Values estimated by a neural network

[ML-HSE06 + spin-orbit coupling] interface of GaAs1−xPx (x = 0.75) with GaAs1−xPx (x = 0.625) on a (110) ZnS substrate (remark: this method failed a lab check): CBM of GaAs0.375P0.625 relative to GaAs0.25P0.75 = -0.03 eV
[ML-HSE06 + spin-orbit coupling] interface of Si1−xGex (x = 0.28125) with Ge on a (001) Si0.75Ge0.25 substrate (remark: this method failed a lab check): CBM of Ge relative to Si0.71875Ge0.28125 = 0.33 eV
[ML-HSE06 + spin-orbit coupling] interface of GaAs1−xPx (x = 0.375) with Al0.125Ga0.875As0.6875Sb0.3125 on a (110) Zn0.9375Mg0.0625S substrate (remark: this method failed a lab check): CBM of Al0.125Ga0.875As0.6875Sb0.3125 relative to GaAs0.625P0.375 = -0.29 eV
[ML-HSE06 + spin-orbit coupling] GaAs0.1875Sb0.8125/In0.0625Ga0.9375As0.3125Sb0.6875 on InAs(001) (remark: this method failed a lab check): CBM of In0.0625Ga0.9375As0.3125Sb0.6875 relative to GaAs0.1875Sb0.8125 = -0.12 eV
[ML-HSE06 + spin-orbit coupling] AlAs0.625P0.375/In0.4375Al0.5625As0.1875P0.8125 on GaAs(001) (remark: this method failed a lab check): CBM of In0.4375Al0.5625As0.1875P0.8125 relative to AlAs0.625P0.375 = 0.20 eV
[ML-HSE06 + spin-orbit coupling] interface of GaAs1−xSbx (x = 0.625) with GaAs1−xPx (x = 0.4375) on a (001) In0.875Al0.125As substrate (remark: this method failed a lab check): CBM of GaAs0.5625P0.4375 relative to GaAs0.375Sb0.625 = -0.12 eV
[ML-HSE06 + spin-orbit coupling] interface of CdSe with InxAl1−xP (x = 0.875) on a (001) GaSb substrate (remark: this method failed a lab check): CBM of In0.875Al0.125P relative to CdSe = 0.33 eV
[ML-HSE06 + spin-orbit coupling] interface of InxGa1−xP (x = 0.1875) with InxAl1−xP (x = 0.1875) on a (001) GaAs substrate (remark: this method failed a lab check): CBM of In0.1875Al0.8125P relative to In0.1875Ga0.8125P = -0.32 eV
[ML-HSE06 + spin-orbit coupling] In0.25Ga0.75Sb/Al0.875Ga0.125Sb on GaSb(001) (remark: this method failed a lab check): CBM of Al0.875Ga0.125Sb relative to In0.25Ga0.75Sb = 0.55 eV
[ML-HSE06 + spin-orbit coupling] CdS/In0.1875Al0.8125As0.5Sb0.5 on GaAs(001) (remark: this method failed a lab check): CBM of In0.1875Al0.8125As0.5Sb0.5 relative to CdS = 0.77 eV
[ML-HSE06 + spin-orbit coupling] interface of In0.75Al0.25P0.9375Sb0.0625 with InxAl1−xAs (x = 0.4375) on a (001) Hg0.125Zn0.875S substrate (remark: this method failed a lab check): CBM of In0.4375Al0.5625As relative to In0.75Al0.25P0.9375Sb0.0625 = -0.01 eV
[ML-HSE06 + spin-orbit coupling] interface of In0.25Al0.0625Ga0.6875N with GaN on a (0001) Al0.0625Ga0.9375N substrate (remark: this method failed a lab check): CBM of GaN relative to In0.25Al0.0625Ga0.6875N = 0.59 eV
[ML-HSE06 + spin-orbit coupling] interface of In0.9375Ga0.0625As0.75P0.25 with GaAs1−xPx (x = 0.0625) on a (110) In0.125Ga0.875As substrate (remark: this method failed a lab check): CBM of GaAs0.9375P0.0625 relative to In0.9375Ga0.0625As0.75P0.25 = 0.31 eV
[ML-HSE06 + spin-orbit coupling] interface of InxAl1−xP (x = 0.3125) with AlxGa1−xAs (x = 0.6875) on a (001) GaAs substrate (remark: this method failed a lab check): CBM of Al0.6875Ga0.3125As relative to In0.3125Al0.6875P = 0.30 eV
[ML-HSE06 + spin-orbit coupling] interface of GaAs with Al0.25Ga0.75As0.8125Sb0.1875 on a (110) Ge substrate (remark: this method failed a lab check): CBM of Al0.25Ga0.75As0.8125Sb0.1875 relative to GaAs = 0.20 eV
[ML-HSE06 + spin-orbit coupling] interface of ZnSe with Al0.375Ga0.625As0.9375Sb0.0625 on a (110) Zn0.4375Mg0.5625S substrate (remark: this method failed a lab check): CBM of Al0.375Ga0.625As0.9375Sb0.0625 relative to ZnSe = 0.10 eV
[ML-HSE06 + spin-orbit coupling] interface of InxGa1−xAs (x = 0.5625) with In0.25Al0.75As0.25Sb0.75 on a (001) InAs substrate (remark: this method failed a lab check): CBM of In0.25Al0.75As0.25Sb0.75 relative to In0.5625Ga0.4375As = 1.29 eV
[ML-HSE06 + spin-orbit coupling] interface of CdxMg1−xTe (x = 0.125) with HgxMg1−xTe (x = 0.125) on a (001) CdTe substrate (remark: this method failed a lab check): CBM of Hg0.125Mg0.875Te relative to Cd0.125Mg0.875Te = -0.25 eV
[ML-HSE06 + spin-orbit coupling] interface of CdxMg1−xTe (x = 0.75) with InSb on a (110) In0.75Ga0.25Sb substrate (remark: this method failed a lab check): CBM of InSb relative to Cd0.75Mg0.25Te = -0.59 eV
[ML-HSE06 + spin-orbit coupling] interface of GaAs with AlxGa1−xAs (x = 0.4375) on a (001) Al0.25Ga0.75P substrate (remark: this method failed a lab check): CBM of Al0.4375Ga0.5625As relative to GaAs = -0.10 eV
[ML-HSE06 + spin-orbit coupling] interface of In0.1875Al0.6875Ga0.125As with InxAl1−xP (x = 0.875) on a (001) In0.375Al0.625As substrate (remark: this method failed a lab check): CBM of In0.875Al0.125P relative to In0.1875Al0.6875Ga0.125As = -0.34 eV
[ML-HSE06 + spin-orbit coupling] interface of Al0.9375Ga0.0625As0.1875Sb0.8125 with In0.875Ga0.125As0.8125Sb0.1875 on a (001) In0.25Al0.75As substrate (remark: this method failed a lab check): CBM of In0.875Ga0.125As0.8125Sb0.1875 relative to Al0.9375Ga0.0625As0.1875Sb0.8125 = -0.80 eV
[ML-HSE06 + spin-orbit coupling] Si0.8125Ge0.1875/ZnS0.4375Te0.5625 on Si0.75Ge0.25(001) (remark: this method failed a lab check): CBM of ZnS0.4375Te0.5625 relative to Si0.8125Ge0.1875 = 0.51 eV
[ML-HSE06 + spin-orbit coupling] GaAs0.9375Sb0.0625/Al0.9375Ga0.0625As on InAs(001) (remark: this method failed a lab check): CBM of Al0.9375Ga0.0625As relative to GaAs0.9375Sb0.0625 = 0.60 eV
[ML-HSE06 + spin-orbit coupling] GaSb/In0.125Ga0.875Sb on InAs0.5625P0.4375(001) (remark: this method failed a lab check): CBM of In0.125Ga0.875Sb relative to GaSb = -0.11 eV
[ML-HSE06 + spin-orbit coupling] interface of GaAs with In0.75Al0.25As0.9375Sb0.0625 on a (001) InP substrate (remark: this method failed a lab check): CBM of In0.75Al0.25As0.9375Sb0.0625 relative to GaAs = -0.06 eV
[ML-HSE06 + spin-orbit coupling] interface of In0.6875Al0.25Ga0.0625As with HgxZn1−xSe (x = 0.3125) on a (001) InP substrate (remark: this method failed a lab check): CBM of Hg0.3125Zn0.6875Se relative to In0.6875Al0.25Ga0.0625As = -0.17 eV
[ML-HSE06 + spin-orbit coupling] MgS0.9375Te0.0625/In0.5Ga0.5P on Si0.75Ge0.25(001) (remark: this method failed a lab check): CBM of In0.5Ga0.5P relative to MgS0.9375Te0.0625 = -0.28 eV
[ML-HSE06 + spin-orbit coupling] interface of InxAl1−xAs (x = 0.1875) with InxGa1−xP (x = 0.25) on a (001) GaAs substrate (remark: this method failed a lab check): CBM of In0.25Ga0.75P relative to In0.1875Al0.8125As = 0.07 eV
[ML-HSE06 + spin-orbit coupling] interface of InxGa1−xAs (x = 0.75) with In0.9375Al0.0625As0.3125P0.6875 on a (001) GaSb substrate (remark: this method failed a lab check): CBM of In0.9375Al0.0625As0.3125P0.6875 relative to In0.75Ga0.25As = 0.39 eV
[ML-HSE06 + spin-orbit coupling] interface of Cd0.25Mg0.75S0.5625Te0.4375 with CdS1−xSex (x = 0.9375) on a (001) InP substrate (remark: this method failed a lab check): CBM of CdS0.0625Se0.9375 relative to Cd0.25Mg0.75S0.5625Te0.4375 = -1.16 eV
[ML-HSE06 + spin-orbit coupling] Ge0.90625Sn0.09375/GaP0.75Sb0.25 on InP(001) (remark: this method failed a lab check): CBM of GaP0.75Sb0.25 relative to Ge0.90625Sn0.09375 = 0.42 eV